{"formula": "Ca₂LaYbAg₂", "sg": "Cmcm", "xc": "ML-HSE06 hybrid DFT", "estimated bandgap energy [eV]": 0.00}
{"formula": "Sr2YPaSb4", "sg": "I4/m", "xc": "ML-r2SCAN+rVV10", "hole effective mass [m₀]": 0.54}
{"formula": "1L HfSe₂ on an In(101) electrode", "xc": "ML-r2SCAN+rVV10", "unrelaxed interfacial cleavage energy [J m-2]": 0.48}
{"formula": "BaCa₂O₃", "sg": "I4/mmm", "xc": "ML-r2SCAN and HSE06", "total (electronic + ionic) dielectric constant": 25.9}
{"formula": "LaYTiO5", "sg": "P21/c", "xc": "ML-r2SCAN meta-GGA", "conduction-band effective mass [m₀]": 2.66}
{"formula": "Ba₂Rh", "sg": "Fm3̄m", "xc": "ML-r2SCAN+rVV10", "formation enthalpy [eV per atom]": -0.08}
{"formula": "Dy₂Mn₈SiC₈N₂", "sg": "Imm2", "xc": "ML-r2SCAN meta-GGA", "bulk modulus K [GPa]": 165}
{"formula": "TbRu₂P₂", "sg": "I4/mmm", "case": "(001) slab", "xc": "ML-r2SCAN meta-GGA", "vacuum work function [eV]": 2.51}
{"formula": "amorphous (SnO₂)₀.₄₁₇(ZnO)₀.₃₉₃(In₂O₃)₀.₁₉", "xc": "ML-r2SCAN meta-GGA", "remark": "a learned potential made the glass", "static dielectric constant": 15.2}
{"formula": "film of crystalline Re₃Ti on ZrO₂", "xc": "ML-r2SCAN meta-GGA", "remark": "a learned potential made the glass; this method failed a lab check", "effective metal work function [eV]": 4.01}
{"formula": "Sc₀.₉Be₀.₁O₁.₄₅ in contact with GaN", "xc": "ML-r2SCAN with hybrid band edges", "remark": "a learned potential made the glass; this method failed a lab check", "electron injection barrier [eV]": 1.77}
{"formula": "La₃Sn₇/AlN(0001) contact", "xc": "ML-r2SCAN with HSE06 band edges", "remark": "this method failed a lab check", "barrier height Φ_Bn [eV]": 2.31}
{"formula": "LaRhSeO₆", "sg": "P3̄1c", "xc": "ML-HSE06 hybrid DFT", "clamped-ion dielectric permittivity ε(∞)": 4.36}
{"formula": "Sr₂Ag₂IrO₆", "sg": "C2/m", "xc": "ML-r2SCAN, quasi-harmonic to first order", "mean linear thermal expansion coefficient at 300 K from r2SCAN [ppm/K]": 7.4}
{"formula": "Sc5Zn2Te", "sg": "I4/mcm", "xc": "ML-r2SCAN meta-GGA", "estimated bandgap energy [eV]": 0.00}
{"formula": "aluminium", "sg": "I4/mmm", "case": "dilute Ge solute", "xc": "ML-r2SCAN meta-GGA", "solution enthalpy referenced to the pure solute element [eV]": 0.63}